Throughout this document, values are a machine-learned model's estimates of what the named functional would produce, not calculations or measurements. Some random noise has been added.

Here the work of separation after relaxation for TiN(001) on Ti-ended Ti3AlC2(0001) (312 MAX structure) with H at 0.09 monolayer coverage trapped beneath the film (remark: not checked against measurements) is given by estimated r2SCAN as 2.2 J/m2.
The neutral complex binding energy for a defect pair in SiGe with Na occupying one Ge site next to H at a site normally held by Si, according to estimated HSE06, is 2.7 eV.
The estimated r2SCAN prediction for the segregation energy of the H_i defect at the interface of Si(001) with an overlayer of amorphous La0.8Si0.2O1.6 (remark: an idealized interface; a learned potential made the glass) is about -1.4 eV.
Estimated r2SCAN+rVV10 relaxed work of separation for TaN(001) (rock salt structure) covered first with 13.0 atoms of F per square nanometre and then with TiN(001) (remark: this method has passed no lab check, and failed one on pairs that react): 1.4 J/m2.
Question: For a single Sb atom replacing Si at the SiGe3(001) face beneath a layer of amorphous Tm0.7Al0.3O0.91N0.39 (remark: an idealized interface; a learned potential made the glass), what is the dopant segregation energy (positive if the dopant prefers the semiconductor interior to every interface site) in estimated r2SCAN? Answer: -1.26 eV.
Checked the estimated HSE06 defect-pair binding energy (all species neutral, positive for attraction) for the B_i defect next to the Br-on-N substitution in GaN (P63mc) and got 0.08 eV.
For B occupying one Si site at the buried interface of Y5Ge3-covered Si(001) (remark: an idealized interface), the dopant segregation energy at the estimated r2SCAN level of theory is about -1.0 eV.
Estimated r2SCAN puts the work of adhesion (energy per area to part the interface into relaxed surfaces, leaving the impurity where the energy is lower) for Cu3Au(111) deposited over 4.4 atoms/nm² of C on VB(101) (CrB structure) (remark: not checked against measurements) at 2.2 J/m².
